Approximate values from a learned model for materials that may not exist.

Q: What does ML-r²SCAN+rVV10 and r²SCAN give for ZnInPS (space group R3m)?
A: The electron effective mass including polaronic renormalisation is 0.146 m_0.

Task: estimate the ML-r²SCAN result for LaYO3 (space group R-3c).
Answer: electron effective mass including polaronic renormalisation 4.8 m_0

Q: What does ML-r²SCAN give for GdB2O4(OH) (space group P21)?
A: The electron effective mass including polaronic renormalisation is 14.0 m_0.

Q: What does ML-r²SCAN+rVV10 and r²SCAN give for Zn(H2AsO2)2 (space group P1)?
A: The electron effective mass including polaronic renormalisation is 2.80 m_0.

Task: estimate the ML-r²SCAN result for NaTiCu2Hg2ClO7 (space group I-4).
Answer: electron effective mass including polaronic renormalisation 2.41 m_0

Q: What does ML-r²SCAN give for LaMgAuP2 (space group P3m1)?
A: The electron effective mass including polaronic renormalisation is 0.55 m_0.

Q: What does ML-r²SCAN+rVV10 and r²SCAN give for LiMgP (space group F-43m)?
A: The electron effective mass including polaronic renormalisation is 0.365 m_0.

Task: estimate the ML-r²SCAN result for Tl3BO3 (space group P21/m).
Answer: electron effective mass including polaronic renormalisation 0.61 m_0

Task: estimate the ML-r²SCAN result for Ag6CdF8 (space group R-3).
Answer: electron effective mass including polaronic renormalisation 0.84 m_0

Q: What does ML-r²SCAN give for Sc2Zr2O7 (space group Fd-3m)?
A: The electron effective mass including polaronic renormalisation is 1.47 m_0.

Q: What does ML-r²SCAN give for Na3Ti6O14 (space group Pm)?
A: The electron effective mass including polaronic renormalisation is 7.2 m_0.

Task: estimate the ML-r²SCAN result for La2(CN2)3 (space group R-3c).
Answer: electron effective mass including polaronic renormalisation 3.69 m_0